ML-HSE06 predicts that a (001)-oriented surface of Sr21H35Pb3Cl8F5 [Cmcm] (from the bulk band edges) has a valence band maximum below the vacuum level of 4.86 eV.
ML-r2SCAN with HSE06 band edges gives antisite Cu on the La sublattice in La3CuO5 [P-1] (remark: further charges may be stable) an E(+/0) - E_VBM of 0.71 eV.
ML-r2SCAN+rVV10 gives LiZn2Ag3Ge2 [R3] an estimated bandgap of 0.00 eV.
ML-HSE06 predicts that Sr4(O2)F6 [Cmmm] has an estimated bandgap of 5.04 eV.
ML-r2SCAN+rVV10 with HSE06 band edges gives the cubic TmMg(111)/cubic MgSe(100) interface (remark: this method failed a lab check; 4f levels left out) a barrier height ΦBn of 0.03 eV.
ML-HSE06 + spin-orbit coupling predicts that the interface of In0.125Al0.5625Ga0.3125As with GaAsSb (50% Sb), (110) orientation, at the in-plane lattice constant of InP (remark: this method failed a lab check) has a conduction band step from In0.125Al0.5625Ga0.3125As to GaAs0.5Sb0.5 of -0.06 eV.
ML-r2SCAN+rVV10 predicts that tetragonal Zn3P2(001) deposited on cubic ZnS(100) (remark: this method failed a lab check) has a work of separation of 1.21 J/m2.
ML-r2SCAN predicts that the Ti3Sb/InGaP2(110) interface has an energy per unit interface area of -0.48 J/m2.
ML-r2SCAN+rVV10 gives orthorhombic KO(111) deposited on tetragonal NbAs(001) (remark: this method failed a lab check) a work of separation of 1.24 J/m2.
ML-r2SCAN+rVV10 predicts that Cs3AcBi2O6 [P-3m1] has a formation energy from the elements of -2.01 eV/atom.
ML-r2SCAN gives amorphous Hf35Si59Te6 (at.%) (remark: a learned potential made the glass) a low-frequency dielectric constant of 17.7.
ML-r2SCAN+rVV10 gives amorphous Hf0.72Si0.28O1.825N0.117 (remark: a learned potential made the glass) a Young's modulus E of 126 GPa.
ML-r2SCAN predicts that Rb2U(PO4)2 [P-3] has a bulk modulus K of 44.4 GPa.
ML-r2SCAN+rVV10 with HSE06 band edges predicts that pyroxene-type BiGaO3(001) on rhombohedral Bi2GeTe4(0001), fit 2 has a valence band step from Bi2GeTe4 to BiGaO3 of -1.90 eV.
ML-r2SCAN+rVV10 with HSE06 band edges gives PuBr3-type DyCl3(021) on monoclinic LaVO4(010) (remark: 4f levels left out) a valence band step from LaVO4 to DyCl3 of 0.85 eV.
ML-r2SCAN+rVV10 with HSE06 band edges predicts that N substituting for Te in CaAgSbTe3 [P2_1/m] (in the growth that favours it most) (remark: further charges may be stable) has a ΔHf (EF = E_VBM + Eg/2) of 2.50 eV.